crystal  symmetry  system  method  result
MgGa  I41/a  (001) surface  an ML model of the study of adsorption in HSE06 (starting from r2SCAN's structures)  adsorption energy of H by HSE06 0.0 eV
Sc6ZnGaC2 (scandium zinc gallium carbide)  Fm-3m  (110)-oriented surface  ML-BEEF-vdW, on RPBE's structures  adsorption energy of CO by BEEF-vdW -2.6 eV
LiW2O4Br5 (100) surface  P-1  -  an ML model of the study of adsorption in HSE06 (starting from r2SCAN+rVV10's structures)  adsorption energy of CO by HSE06 -0.1 eV
OCu6P2 (001) surface  P4/mmm  -  ML-RPBE  adsorption energy of H by RPBE 0.0 eV
Pt3PdS8 (platinum palladium sulfide)  C2/m  (11-1)-oriented surface  an ML model of the study of adsorption in HSE06+D4 (starting from r2SCAN's structures)  adsorption energy of OH by HSE06+D4 0.7 eV
Y-Ni-Sn compound YNi4Sn2  I4/mcm  (411)-oriented surface  an ML model of the study of adsorption in HSE06+D4 (starting from r2SCAN's structures)  adsorption energy of H by HSE06+D4 -0.9 eV
Pd-Al compound Pd2Al3  P-3m1  (11-20)-oriented surface  ML-RPBE  adsorption energy of Cl by RPBE -1.3 eV
ErNiP (erbium nickel phosphide)  Pnma  (101)-oriented surface  ML-RPBE  adsorption energy of O by RPBE -1.6 eV
In4As3P  I-42m  (103) surface  an ML model of the study of adsorption in HSE06+D4 (starting from r2SCAN's structures)  adsorption energy of OH by HSE06+D4 0.1 eV
Ti2Nb2C3 (titanium niobium carbide)  C2/m  (131)-oriented surface  ML-RPBE  adsorption energy of O by RPBE -2.2 eV
Sc2Ni2Mg  Cmmm  (221) surface  an ML model of the study of adsorption in HSE06+D4 (starting from r2SCAN's structures)  adsorption energy of C by HSE06+D4 1.8 eV
La-Ru-Cu compound La2Ru2Cu  Immm  (001)-oriented surface  ML-RPBE  adsorption energy of NH2 by RPBE -0.8 eV
Pd29Al5P5 (palladium aluminum phosphide)  P4mm  (101)-oriented surface  ML-r²SCAN  adsorption energy of S by r2SCAN -1.7 eV
AgZn3  Cmcm  (010) surface  an ML model of the study of adsorption in HSE06 (starting from r2SCAN's structures)  adsorption energy of H2O by HSE06 -0.2 eV
DyNiAs4 (dysprosium nickel arsenide)  Cmmm  (130)-oriented surface  ML-r²SCAN  adsorption energy of H by r2SCAN -0.1 eV
RhSb3 (rhodium antimonide)  P63/mmc  (10-10)-oriented surface  ML-r²SCAN  adsorption energy of O by r2SCAN 1.0 eV
Mg-Cu-Zn compound MgCu6Zn4  P-6m2  (0001)-oriented surface  ML-RPBE  adsorption energy of H by RPBE -0.1 eV
Fe4CoGe  C2/m  (31-2) surface  ML-RPBE  adsorption energy of O by RPBE -0.5 eV
Mg-Pt compound Mg4Pt  I4/m  (110)-oriented surface  an ML model of the study of adsorption in HSE06+D4 (starting from r2SCAN's structures)  adsorption energy of F by HSE06+D4 -2.4 eV
Fe12SiB5 (111) surface  Immm  -  an ML model of the study of adsorption in HSE06 (starting from r2SCAN's structures)  adsorption energy of O by HSE06 -0.9 eV
YTaSb (yttrium tantalum antimonide)  P4/nmm  (102)-oriented surface  ML-r²SCAN  adsorption energy of H by r2SCAN -1.3 eV
Zr-Co compound Zr2Co3  Fdd2  (010)-oriented surface  ML-r²SCAN  adsorption energy of H2O by r2SCAN -1.0 eV
Ti5GeSb2 (101) surface  I4/mcm  -  ML-RPBE  adsorption energy of OH by RPBE -2.2 eV
Gd4NiTe2  Pnma  (100) surface  ML-r²SCAN  adsorption energy of NH3 by r2SCAN -1.0 eV